ML estimates for real and hypothetical materials (not first-principles results).

With ML-hybrid DFT (HSE06), we obtain for HgRhI (P3m1, No. 156) an estimated E_g of 0.15 eV. With ML-DFT (r2SCAN), we obtain for AgLiHfZrO5 (P21, No. 4) an ε_∞ (r2SCAN) of 4.25.